Machine-learning estimates, not calculations

Crystal; Space group; Case; Functional; Remark; Result
zincite (zinc oxide); -; complex formed by a substitutional N impurity at the O site and a substitutional Y impurity at the Zn site; ML-predicted HSE; -; binding energy (positive if they attract) (N_O(+3) + Y_Zn(+1) → N_O–Y_Zn(+4)) -1.36 eV
wurtzite gallium nitride; -; complex formed by a substitutional Ca impurity at the Ga site and a substitutional Na impurity at the Ga site; surrogate HSE; -; binding energy (positive if they attract) (Ca_Ga(-1) + Na_Ga(-2) → Ca_Ga–Na_Ga(-3)) -0.97 eV
rock-salt titanium nitride; Fm-3m, no. 225; migration of the Al_N–V_N pair; estimated r²SCAN; -; migration barrier 3.81 eV
baddeleyite-type hafnium oxide; -; complex formed by a substitutional Lu impurity at the Hf site and an interstitial Na atom; estimated HSE; -; binding energy (positive if they attract) (Lu_Hf(-1) + Na_i(+1) → Lu_Hf–Na_i(0)) 0.33 eV
fluorite-type cobalt disilicide; Fm-3m, no. 225; migration of the La_Co–V_Co pair; estimated r²SCAN; -; migration barrier 2.85 eV
w-aluminum nitride; -; complex formed by a substitutional Ga impurity at the Al site and a substitutional Na impurity at the Al site; ML-estimated HSE; shallow levels aren't counted; transition level below conduction band (0/-1) 4.4 eV
zinc-blende indium phosphide; -; complex formed by a substitutional Zr impurity at the In site and a vacancy on the P sublattice; ML-predicted HSE; -; binding energy (positive if they attract) (Zr_In(+1) + v_P(-1) → Zr_In–v_P(0)) 0.47 eV
m-zirconia; -; complex formed by a substitutional Ag impurity at the Zr site and a substitutional Y impurity at the Zr site; ML-predicted HSE; -; binding energy (positive if they attract) (Fermi level at mid-gap) -0.4 eV
cuprite cuprous oxide; Pn-3m, no. 224; migration of the Sn interstitial, 2+ charge state; ML-predicted r²SCAN; -; migration barrier 0.57 eV
4H-SiC; P63mc; Mg on C's site next to N on Si's site; ML-HSE; shallow levels aren't counted; transition level above valence band (0/-1) 1.51 eV
orthorhombic yttrium fluoride; Pnma, no. 62; migration of the N_F–V_F pair, 3- charge state; surrogate r²SCAN; -; migration barrier 1.87 eV
orthorhombic disilicon dinitride oxide; Cmc21, no. 36; migration of the vanadium interstitial, neutral charge state; estimated r²SCAN; -; migration barrier 0.68 eV
ordered Hf0.5Zr0.5O2; Pc, no. 7; complex formed by a vacancy on the Zr sublattice and an interstitial Fe atom, modeled as an ordered alloy; ML-estimated HSE; shallow levels aren't counted; transition level above valence band (0/-1) 1.7 eV
anatase titanium dioxide; -; complex formed by a substitutional S impurity at the O site and a substitutional Y impurity at the Ti site; surrogate HSE; -; binding energy (positive if they attract) (Fermi level at the host's own trapped hole's level) 0.06 eV
θ-Al2O3; C2/m; Fe on Al's site next to interstitial N; ML-HSE; -; binding energy (positive if they attract) (Fe_Al(0) + N_i(+1) → Fe_Al–N_i(+1)) 0.32 eV
α-quartz germanium dioxide; P3121, no. 152; complex formed by a substitutional Ti impurity at the Ge site and a vacancy on the Ge sublattice; ML-HSE; -; binding energy (positive if they attract) (between neutral defects) 1.07 eV
bixbyite indium oxide; -; complex formed by a substitutional Se impurity at the O site and a substitutional W impurity at the In site; ML-HSE; -; binding energy (positive if they attract) (Se_O(0) + W_In(+3) → Se_O–W_In(+3)) 0.09 eV
CuAu-I ordered In0.5Ga0.5As; P-4m2, no. 115; complex formed by a substitutional Mg impurity at the Ga site and a substitutional Zn impurity at the Ga site, modeled as an ordered alloy; ML-HSE; -; binding energy (positive if they attract) (Mg_Ga(-1) + Zn_Ga(-1) + 2 h⁺ → Mg_Ga–Zn_Ga(0)) -0.06 eV
alpha-tin monoxide; P4/nmm, no. 129; complex formed by a substitutional Be impurity at the Sn site and a substitutional Cl impurity at the O site; surrogate HSE; shallow levels aren't counted; transition level above valence band (0/-1) 0.28 eV
alpha-quartz silica; P3221, no. 154; complex formed by a substitutional Al impurity at the Si site and a substitutional Li impurity at the Si site; surrogate HSE; -; binding energy (positive if they attract) (Al_Si(+1) + Li_Si(+1) → Al_Si–Li_Si(+2)) 1.64 eV
ZnS; F-43m; Re migration by the interstitial mechanism, zinc-blende, charge 0; ML-estimated HSE; -; migration barrier 1.06 eV
zinc-blende boron arsenide; F-43m, no. 216; migration of the Mo_B–V_B pair, 3+ charge state; surrogate HSE; -; migration barrier 4.06 eV
diamond-cubic carbon; Fd-3m, no. 227; migration of the As_C–V_C pair, 2+ charge state; surrogate r²SCAN; -; migration barrier 9.01 eV
C54 titanium disilicide; Fddd, no. 70; migration of the Hf_Si–V_Si pair; ML-predicted r²SCAN; -; migration barrier 1.85 eV
zinc-blende gallium phosphide; F-43m, no. 216; complex formed by a substitutional Te impurity at the P site and an interstitial Co atom; ML-predicted HSE; -; binding energy (positive if they attract) (Te_P(+1) + Co_i(-1) → Te_P–Co_i(0)) 0.5 eV
boron nitride; F-43m, no. 216; complex formed by a substitutional As impurity at the N site and a substitutional P impurity at the B site; estimated HSE; -; binding energy (positive if they attract) (Fermi level at the conduction band's bottom) 1.51 eV
LiTaO3; R3c; Co migration by the interstitial mechanism, rhombohedral, charge 0; estimated HSE; -; migration barrier 0.85 eV
2H-tungsten disulfide; -; complex formed by a substitutional La impurity at the W site and an interstitial vanadium atom; surrogate HSE; -; binding energy (positive if they attract) (between neutral defects) 2.66 eV
monoclinic gallium oxide; -; complex formed by a substitutional La impurity at the Ga site and a substitutional N impurity at the O site; ML-predicted HSE; -; binding energy (positive if they attract) (between neutral defects) -0.35 eV
diamond-cubic germanium; -; complex formed by a substitutional Se atom and an interstitial Li atom; estimated HSE; shallow levels aren't counted; transition level above valence band (+3/+1) 0.39 eV
cassiterite (tin dioxide); -; complex formed by a substitutional Ca impurity at the Sn site and a substitutional Ga impurity at the Sn site; ML-predicted HSE; -; binding energy (positive if they attract) (Ca_Sn(-2) + Ga_Sn(-1) → Ca_Sn–Ga_Sn(-3)) -0.7 eV
zinc-blende AlAs; F-43m; Ca on Al's site next to F on As's site; ML-HSE; -; binding energy (positive if they attract) (Fermi level at the conduction band's bottom) 1 eV